Estimates for ideal, clean interfaces

trigonal Nd2O2S (0001) covered by orthorhombic Cu3Sn (100)
functional: estimated r2SCAN+rVV10
remark: this method failed a lab check: work of separation
work of separation per unit area: 0.7 J/m2

I4/mmm In(001) on R-3m NaHoS2(10-11)
functional: estimated r2SCAN+rVV10
remark: this method failed a lab check: work of separation
work of separation per unit area: 0.6 J/m2

zinc-blende AlSb (111)A covered by CrB-type NiB (010)
functional: estimated r2SCAN+rVV10
remark: this method failed a lab check: work of separation
work of separation per unit area: 1.44 J/m2

B-ended AlB2 (0001) (aluminium diboride structure)–Pt (111) interface
functional: estimated r2SCAN+rVV10
remark: this method has passed no lab check, and failed one on pairs that react
interface separation energy: 3.05 J/m2

P4/mmm FeNi(100) on Pnma Sr2Sn(100)
functional: estimated r2SCAN+rVV10
remark: this method failed a lab check: work of separation
work of separation per unit area: 1.91 J/m2

monoclinic NdSe2 (10-2) covered by CrB-type NiB (111)
functional: estimated r2SCAN+rVV10
remark: this method failed a lab check: work of separation
work of separation per unit area: 1.33 J/m2

V-ended V2AlC (0001) (211 MAX structure)–Os (0001) interface
functional: estimated r2SCAN+rVV10
remark: this method has passed no lab check, and failed one on pairs that react
interface separation energy: 6.23 J/m2

Heusler Co2MnGe (111) covered by orthorhombic RuB2 (100)
functional: estimated r2SCAN+rVV10
work of separation per unit area: 4.35 J/m2

P42/mnm TaO2(110) on P4/mmm TaRu(101)
functional: estimated r2SCAN+rVV10
work of separation per unit area: 2.43 J/m2

grossite CaAl4O7 (100) covered by cubic HfB12 (111)
functional: estimated r2SCAN+rVV10
remark: this method failed a lab check: work of separation
work of separation per unit area: 1.46 J/m2

perovskite GdScO3 (100) covered by cubic ZnAl2O4 (110)
functional: estimated r2SCAN+rVV10
work of separation per unit area: 3.25 J/m2

monoclinic TaTe2 (20-1) covered by tetragonal Hf2Ge (112)
functional: estimated r2SCAN+rVV10
work of separation per unit area: 1.71 J/m2